Estimates for ideal, clean interfaces

formula & method & work of separation per unit area [J m-2] \\
\hline
Fddd RuAl2(111) on R-3c CaCO3(0001) & ML-r²SCAN+rVV10 & 0.83 \\
tetragonal TeO₂(110)/tetragonal CuAlS₂(110) stack & ML-r²SCAN+rVV10 & 0.72 \\